compound & space group & method & elastic tensor component C33 [GPa] \\
\hline
MnZn3Sb4Rh4 & P1 & ML-r²SCAN & 184 \\
Ti4CoIr & P4/nbm & ML-r2SCAN+rVV10 & 252 \\